These calculated values have been blurred a little, so none is exact

alpha-tin monoxide, fluorine–yttrium defect pair (F(O)–Y(Sn)) by approximate DFT-HSE06 (remark: F_O–Y_Sn(+2) has rearranged away from the named sites) → binding energy of the complex (F(O)[1+] + Y(Sn)[1+] -> (F(O)–Y(Sn))[2+], isolated defects minus complex) 0.3 eV
monoclinic hafnium oxide, nitrogen–sulfur defect pair (N(O)–S(O)) by approximate DFT-HSE06 (remark: a level of N_O–S_O may be missing) → binding energy of the complex (N(O)[1-] + S(O)[0] -> (N(O)–S(O))[1-], isolated defects minus complex) 0.05 eV
cubic yttrium oxide, calcium–zirconium defect pair (Ca(Y)–Zr(Y)) by approximate DFT-HSE06 → binding energy of the complex (Ca(Y)[1-] + Zr(Y)[1-] -> (Ca(Y)–Zr(Y))[2-], isolated defects minus complex) -0.76 eV
alpha-alumina [R-3c, #167], hafnium–hydrogen defect pair (Hf(Al)–H(i)) by approximate DFT-HSE06 (remark: some electrons of Hf_Al(-2) may be the host's own) → binding energy of the complex (EF at the CBM, isolated defects minus complex) 0.55 eV
HfSiO4 [I41/amd], P on Si's site next to P on Si's site by approximate DFT-HSE06 (remark: some electrons of P_Si–P_Si(-6) may be the host's own; P_Si–P_Si(-6) may not be converged; the host may rearrange around P_Si–P_Si(-6); some electrons of P_Si(-5) may be the host's own; P_Si(-5) may not be converged) → binding energy of the complex (EF at the CBM, isolated defects minus complex) -2.88 eV
diamond cubic Si [Fd-3m], C on Si's site next to Pt on Si's site by approximate DFT-HSE06 → binding energy of the complex (EF at midgap, isolated defects minus complex) 0.35 eV
wurtzite GaN [P63mc], Li on Ga's site next to Si on Ga's site by approximate DFT-HSE06 → binding energy of the complex (Li(Ga)[2-] + Si(Ga)[1+] -> (Li(Ga)–Si(Ga))[1-], isolated defects minus complex) 1.54 eV
β-silicon nitride, carbon–phosphorus defect pair (C(Si)–P(Si)) by approximate DFT-HSE06 → binding energy of the complex (C(Si)[0] + P(Si)[1+] -> (C(Si)–P(Si))[1+], isolated defects minus complex) 0.83 eV
hexagonal germanium dioxide, nitrogen–hydrogen defect pair (N(O)–H(i)) by approximate DFT-HSE06 → binding energy of the complex (EF at midgap, isolated defects minus complex) 2.11 eV
rock-salt magnesium oxide, scandium–scandium defect pair (Sc(Mg)–Sc(Mg)) by approximate DFT-HSE06 → binding energy of the complex (neutral defects, isolated defects minus complex) 0.9 eV
CuAu-I ordered InGaAs2 [P-4m2], Zn on Ga's site next to a vacancy of Ga, an ordered alloy by approximate DFT-HSE06 (remark: Zn_Ga–v_Ga(-1) can rearrange into a lower defect; Zn_Ga–v_Ga can rearrange into a lower defect; v_Ga can rearrange into a lower defect) → binding energy of the complex (neutral defects, isolated defects minus complex) -0.07 eV
cubic gallium antimonide, vacancy–hydrogen defect pair (V(Ga)–H(i)) by approximate DFT-HSE06 → binding energy of the complex (V(Ga)[3-] + H(i)[1+] -> (V(Ga)–H(i))[2-], isolated defects minus complex) 1.69 eV
m-zirconia, hafnium–yttrium defect pair (Hf(Zr)–Y(Zr)) by approximate DFT-HSE06 → binding energy of the complex (Hf(Zr)[0] + Y(Zr)[0] -> (Hf(Zr)–Y(Zr))[0], isolated defects minus complex) -0.17 eV
β-gallium oxide [C2/m, #12], indium–tin defect pair (In(Ga)–Sn(Ga)) by approximate DFT-HSE06 → binding energy of the complex (In(Ga)[0] + Sn(Ga)[1+] -> (In(Ga)–Sn(Ga))[1+], isolated defects minus complex) 0.49 eV
4H-silicon carbide, fluorine–nitrogen defect pair (F(C)–N(i)) by approximate DFT-HSE06 (remark: F_C–N_i can rearrange into a lower defect; N_i can rearrange into a lower defect) → binding energy of the complex (neutral defects, isolated defects minus complex) 3.93 eV
HZO (HfZrO4) [Pc, #7], aluminum–titanium defect pair (Al(Hf)–Ti(Hf)), alloy in an ordered configuration by approximate DFT-HSE06 (remark: Al_Hf–Ti_Hf can rearrange into a lower defect) → binding energy of the complex (Al(Hf)[1-] + Ti(Hf)[2-] -> (Al(Hf)–Ti(Hf))[3-], isolated defects minus complex) -0.62 eV
CaF2 [Fm-3m], interstitial F next to interstitial F by approximate DFT-HSE06 (remark: the host may rearrange around F_i(+1)) → binding energy of the complex (Fermi level at the host's own trapped hole's level, isolated defects minus complex) -0.18 eV
zinc-blende InP [F-43m], C on P's site next to P on In's site by approximate DFT-HSE06 → binding energy of the complex (C(P)[1-] + P(In)[0] -> (C(P)–P(In))[1-], isolated defects minus complex) 0.28 eV
α-quartz silica, boron–fluorine defect pair (B(Si)–F(i)) by approximate DFT-HSE06 (remark: B_Si–F_i can rearrange into a lower defect; F_i can rearrange into a lower defect) → binding energy of the complex (B(Si)[1-] + F(i)[0] -> (B(Si)–F(i))[1-], isolated defects minus complex) 0.76 eV
IGZO (InGaZnO4) [P2/m, #10], tin–vacancy defect pair (Sn(Ga)–V(O)), alloy in an ordered configuration by approximate DFT-HSE06 → binding energy of the complex (Sn(Ga)[1+] + V(O)[2+] -> (Sn(Ga)–V(O))[3+], isolated defects minus complex) -1.5 eV
zinc-blende gallium phosphide, cadmium–vacancy defect pair (Cd(Ga)–V(P)) by approximate DFT-HSE06 (remark: v_P can rearrange into a lower defect) → binding energy of the complex (EF at midgap, isolated defects minus complex) 1.18 eV
2H-tungsten diselenide, chlorine–vacancy defect pair (Cl(Se)–V(Se)) by approximate DFT-HSE06 → binding energy of the complex (Cl(Se)[0] + V(Se)[1-] -> (Cl(Se)–V(Se))[1-], isolated defects minus complex) 0.38 eV
zinc-blende gallium arsenide [F-43m, #216], arsenic–carbon defect pair (As(Ga)–C(As)) by approximate DFT-HSE06 → binding energy of the complex (EF at the VBM, isolated defects minus complex) 0.61 eV
bixbyite In2O3 [Ia-3], Al on In's site next to C on O's site by approximate DFT-HSE06 → binding energy of the complex (neutral defects, isolated defects minus complex) 0.89 eV